Estimates, from a fitted model

Columns: ML-estimated bulk modulus [GPa]; ML-estimated enthalpy of formation from the elements [eV/at.]
Ca$_2$Cu$_2$NiO$_2$Se$_2$: 69 -1.53
CaO$_4$Sb$_2$: 36.0 -2.05
YV$_{0.98}$Ta$_{0.02}$O$_4$: 134 -3.21
Ti$_{0.176}$Al$_{0.8}$V$_{0.704}$Co$_{6.32}$: 185 -0.15
Li$_2$N$_5$Rb: 24.0 -0.19
P6$_3$/mmc InNiZr$_2$: 113 -0.47
Cr$_3$Zr: 160 -0.01
Se$_{0.26}$Te$_{0.74}$: 19.7 -0.04